Calculated results with some random noise added

We ran approximate r2SCAN meta-GGA on the Mg–vacancy pair moving on the B sublattice in boron nitride (BN) [F$\bar{4}$3m] (zinc-blende, charge state -4) (remark: The guest and the vacancy have formal charges of one sign, so they may repel, and be kept together only by the definition) and found that its 3D migration energy barrier E$_{m}$ is 3.32 eV.